- Ca4Nb2S9 [P-3c1], Mn_{Nb} center: ML-DFT-HSE06 (remark: further charges may be stable) (0/-) CTL above the VBM 0.47 eV
- Ba(OH)I [Pnma], N on O's site: ML-DFT-HSE06 (remark: further charges may be stable) (0/-) CTL above the VBM 2.81 eV
- Bi2MgSe4 [R-3m], I_{Se} center: ML-r2SCAN+rVV10 with HSE06 band edges (remark: further charges may be stable) (0/-) CTL above the VBM 1.46 eV
- Be3TeS2 [Cc], V_{S} center: ML-r2SCAN+rVV10 with HSE06 band edges (remark: further charges may be stable) (0/-) CTL above the VBM 2.75 eV
- CuInGeSe4 [I-4], As_{Se} center: ML-DFT-HSE06 (remark: further charges may be stable) (0/-) CTL above the VBM 0.85 eV
- C10H8N8Pt [C2/c], N_{i} center: ML-DFT-HSE06 (remark: further charges may be stable) (0/-) CTL above the VBM 2.04 eV
- indium oxide [Ia-3], Fe_{In} center: ML-DFT-r2SCAN (remark: further charges may be stable) (0/-) CTL above the VBM 2.94 eV
- LaZn10Ga14Sn7P31 [R3c], Y on Ga's site: ML-DFT-HSE06 (remark: further charges may be stable) (0/-) CTL above the VBM 1.94 eV
- Mg4ScO(BO3)3 [Cm], V_{O} center: ML-DFT-HSE06 (remark: further charges may be stable) (0/-) CTL above the VBM 5.94 eV
- Sr2In2O5 [Ima2], N_{O} center: ML-DFT-HSE06 (remark: further charges may be stable) (0/-) CTL above the VBM 1.10 eV
- K3NbSe4 [Pnma], Mn_{Nb} center: ML-DFT-HSE06 (remark: further charges may be stable) (0/-) CTL above the VBM 1.19 eV
- C8H14CdO12 [P-1], Al_{C} center: ML-r2SCAN with HSE06 band edges (remark: further charges may be stable) (0/-) CTL above the VBM 2.35 eV
- yttrium oxide [Ia-3], Zr_{Y} center: ML-PBE0 (remark: further charges may be stable) (0/-) CTL above the VBM 5.81 eV
- Lu2WO6 [P212121], interstitial H: ML-r2SCAN with HSE06 band edges (remark: further charges may be stable) (0/-) CTL above the VBM 4.56 eV
- Ag2GaAlTe4 [I-4], N_{Te} center: ML-DFT-HSE06 (remark: further charges may be stable) (0/-) CTL above the VBM 0.03 eV
- MoO3 [P21/m], Ho on Mo's site: ML-r2SCAN+rVV10 with HSE06 band edges (remark: further charges may be stable; 4f levels left out) (0/-) CTL above the VBM 2.06 eV
- Na3ZrV2Se6 [Cmm2], Zr_{Na} center: ML-r2SCAN+rVV10 with HSE06 band edges (remark: further charges may be stable) (0/-) CTL above the VBM 1.32 eV
- CdAs [Pbca], V_{Cd} center: ML-r2SCAN with HSE06 band edges (remark: further charges may be stable) (0/-) CTL above the VBM 0.00 eV
- Sr6TiO8 [Fm-3m], N_{O} center: ML-r2SCAN with HSE06 band edges (remark: further charges may be stable) (0/-) CTL above the VBM 2.06 eV
- Ba3In2Te4 [P-3m1], V_{Ba} center: ML-r2SCAN with HSE06 band edges (remark: further charges may be stable) (0/-) CTL above the VBM 0.11 eV
- CaSrZn2O2Se2 [P3m1], Li_{Sr} center: ML-DD-RSH-CAM (remark: further charges may be stable) (0/-) CTL above the VBM 0.88 eV
- InGa3O6 [P-1], Mn_{Ga} center: ML-DFT-HSE06 (remark: further charges may be stable) (0/-) CTL above the VBM 2.81 eV
- osmium sesquisilicide [Pbcn], In_{Si} center: ML-r2SCAN with HSE06 band edges (remark: further charges may be stable) (0/-) CTL above the VBM 0.00 eV
- lead sulfide [Fm-3m], Al_{Pb} center: ML-r2SCAN+rVV10 with HSE06 band edges (remark: further charges may be stable) (0/-) CTL above the VBM 0.93 eV